# A fitted model's guesses for possibly hypothetical materials (not simulated directly)

Task: estimate the ML-r²SCAN+U result for MnAlCrO4 spinel (No. 74).
Answer: energy of formation -2.7 eV per atom

Q: What does ML-r²SCAN+U+rVV10 give for monoclinic Cu3ScO6 (No. 12)?
A: The energy of formation is -1.3 eV per atom.

Q: What does ML-r2SCAN give for tetragonal CaNb4Zn5 (No. 123)?
A: The energy of formation is -0.1 eV per atom.

Task: estimate the ML-r²SCAN+rVV10 result for tetragonal KNa2NbS4 (No. 114).
Answer: energy of formation -1.3 eV per atom

Task: estimate the ML-HSE06+D3 result for CsRbH2Se2 (R3m).
Answer: energy of formation -0.8 eV per atom

Task: estimate the ML-r2SCAN result for tetragonal Ta3Nb2Ni4 (No. 139).
Answer: energy of formation -0.2 eV per atom

Q: What does ML-r2SCAN give for cubic Ca2EuMg8Zn4 (No. 217)?
A: The energy of formation is -0.1 eV per atom.

Q: What does ML-r2SCAN give for As2AlInC (P4/mmm)?
A: The energy of formation is 0.1 eV per atom.